Machine-learning estimates, not calculations

crystal & theory & remark & work of separation [J/m²] \\
\hline
cubic HoHg(111) on a cubic TiIr$_3$(100) substrate & estimated r2SCAN+rVV10 & - & 3.98 \\
P63/mmc Pt2B(0001) on Im-3m V(110) & estimated r2SCAN+rVV10 & - & 5.19 \\
tantalum(110) in contact with tantalum nitride (10$\bar{1}$0) (tungsten carbide structure) & estimated r2SCAN+rVV10 & this method has passed no lab check, and failed one on pairs that react & 4.15 \\
tetragonal Nb$_3$Si$_2$(111) on a cubic ErMg(100) substrate & estimated r2SCAN+rVV10 & - & 2.99 \\
P63/mmc Ta3AlC2(0001) on P6/mmm TaB2(10-11) & estimated r2SCAN+rVV10 & - & 4.97 \\
tetragonal CoGa$_3$(111) on a hexagonal niobium diboride (10$\bar{1}$1) substrate & estimated r2SCAN+rVV10 & - & 2.16 \\
cubic ZrRh$_3$(110) on a cubic silicon(110) substrate & estimated r2SCAN+rVV10 & this method failed a lab check: work of separation & 4.87 \\
I4/mmm Ba2PbO4(112) on P-421m AgYTe2(100) & estimated r2SCAN+rVV10 & - & 1.49 \\
I-43m Pd16S7(110) on Pm-3m Sr3BiN(110) & estimated r2SCAN+rVV10 & this method failed a lab check: work of separation & 1.96 \\
orthorhombic LiC(011) on a cubic lithium bromide (110) substrate & estimated r2SCAN+rVV10 & - & 0.37 \\
titanium aluminide (101) in contact with YLF(112) (scheelite type) & estimated r2SCAN+rVV10 & this method failed a lab check: a work of adhesion's change between two substrates & 0.65 \\
silver(001) in contact with molybdenum monocarbide (10$\bar{1}$1) (tungsten carbide type) & estimated r2SCAN+rVV10 & this method has passed no lab check, and failed one on pairs that react & 2.35 \\
cubic silver(110) on a tetragonal bismuth oxyiodide (001) substrate & estimated r2SCAN+rVV10 & this method failed a lab check: work of separation & 0.53 \\
hexagonal NdGa$_2$(10$\bar{1}$2) on a tetragonal copper indium diselenide (110) substrate & estimated r2SCAN+rVV10 & this method failed a lab check: work of separation & 1.69 \\
Zn(0001) on MoO3(100) (molybdite structure) & estimated r2SCAN+rVV10 & this method failed a lab check: a work of adhesion's change between two substrates & 0.7 \\
cubic silicon(110) on an orthorhombic BaAu$_2$P$_4$(001) substrate & estimated r2SCAN+rVV10 & - & 1.79 \\
trigonal Co$_2$AlSi$_2$(11$\bar{2}$0) on a cubic copper(I) chloride (110) substrate & estimated r2SCAN+rVV10 & this method failed a lab check: work of separation & 1.11 \\
tetragonal protactinium(110) on an orthorhombic strontium pyroniobate (010) substrate & estimated r2SCAN+rVV10 & this method failed a lab check: work of separation & 2.41 \\
monoclinic tantalum diarsenide (20$\bar{1}$) on a rhombohedral barium titanate (11$\bar{2}$0) substrate & estimated r2SCAN+rVV10 & this method failed a lab check: work of separation & 0.82 \\
rhombohedral gallium germanium telluride (0001) on a hexagonal lanthanum fluoride selenide (0001) substrate & estimated r2SCAN+rVV10 & - & 0.41 \\
Fd-3m ZrMo2(110) on Fd-3m LaMg2(110) & estimated r2SCAN+rVV10 & - & 2.81 \\
orthorhombic platinum monogermanide (001) on a monoclinic Ni$_3$Sn$_4$(100) substrate & estimated r2SCAN+rVV10 & - & 2.5 \\
Pd(111) on LaGaO3(100) (orthorhombic perovskite structure) & estimated r2SCAN+rVV10 & this method failed a lab check: a work of adhesion's change between two substrates & 1.42 \\
hexagonal cadmium(0001) on a trigonal beryllium fluoride (10$\bar{1}$0) substrate & estimated r2SCAN+rVV10 & this method failed a lab check: work of separation & 0.42 \\